Estimates, from a fitted model

ML-estimated energy of formation [eV/atom]
HoO: -3.1
TeP2F14: -2.5
MoSiO₄ (I4₁/amd, tetragonal): -2.5
MoHgCaO₅: -2.1
Zr2C: -0.8
CoZrRb₂F₉: -3.2
Zr₃As₂: -1.2
Fe₈Ca₂₆Te₉: -0.69
PO: -1.6
FeHCl₂: -0.9
OsRh3: 0.01
Y₂Se₂S₇: -1.2
Sr₃P₂: -1.2
CeB2 (Fm-3m): -0.69
GdNdBBrO₄: -3.3
Co₃Cr₇: 0.03
LaLi₃P₂: -1.1
Cu₂PCl: -0.38
CdEu: -0.40
Pb2SeI2: -0.53
Cd₄Mg₂Ba₃Se₉: -1.4
Yb₁.₆₃₂Ce₀.₄₀₈Se₃: -2.0
Ag₂MnO₂: -1.0
Cr₂Te₄Se₁₁ (P2₁/c, monoclinic): -0.19
Si₂Ni₁₇: -0.20
W2S3 (P21/m): -0.73
Ga₃Ba: -0.43
Ru₃Hf₅: -0.61
HoGaO3: -3.1
Cd₂Cs₂O₃: -1.3
W₃Mo₂I₂N₆: -0.41
Mn₆N₄.₃₂B₁.₀₈: -0.53